Machine-learning estimates for known or invented materials

Calculations on the Zr_Ho defect in orthorhombic Ho₃Nb₅Sn₂O₂₀ (Fdd2) (in the growth that favours it most) with ML-r²SCAN with HSE06 band edges (remark: further charges may be stable) yield a formation energy with Fermi level in mid gap of 0.24 eV.